formula, space group, case, method, result
Mg18Hg17ZnS36, C2, -, ML-r²SCAN, lattice vibrational free energy at 50 K 35 meV per atom
O9Sr3W2, R-3c, temperature: 300 K, ML-r²SCAN, frequency below which phonons contribute 50% of κ_L 54 cm-1